Estimates, from a fitted model

For each compound: ML-estimated bulk modulus K [GPa]; ML-estimated thermal conductivity [W/m·K]; ML-estimated average volume per atom [Å³ per atom]; ML-estimated heat of formation [eV/atom]; ML-estimated Debye temperature [K]
LaSbSSe$_2$: 47.0, 0.9, 26.6, -1.31, 210
RhAlMn$_2$: 132, 9, 13.80, -0.51, 400
V$_8$Hf$_3$O$_{26}$: 47.0, 3.5, 16.65, -2.70, 340
YLi$_5$O$_5$ (No. 8): 88, 3.5, 9.83, -2.39, 660
RbI$_{0.97}$V$_{0.03}$O$_3$: 24.0, 0.8, 18.54, -1.09, 210
Bi$_2$ErFO$_4$: 91, 1.5, 14.98, -2.38, 300
Ba$_3$MoNb$_{0.95}$O$_{8.5}$Ta$_{0.05}$ (No. 166): 72, 1.1, 15.23, -2.96, 330
Pb$_2$Ru: 86, 10, 21.8, 0.10, 160